Compound & Symmetry & Functional & Long-wavelength refractive index \\
\hline
rhombohedral KNa₂PuGa₂Br₄ & R3, no. 146 & ML-r2SCAN+rVV10 shifted to the HSE06 gap & 2.13 \\
orthorhombic potassium iron arsenide (K₃FeAs₂) & Ibam, no. 72 & ML-r2SCAN shifted to the HSE06 gap with spin–orbit coupling & 2.69 \\
RbAgFe2Br8 & C2/m & ML-r2SCAN+U+rVV10 shifted to the HSE06 gap & 1.96 \\
hexagonal gadolinium cadmium bismuth telluride (GdCdBiTe₄) & P6₃/mmc, no. 194 & ML-r2SCAN shifted to the HSE06 gap & 3.44 \\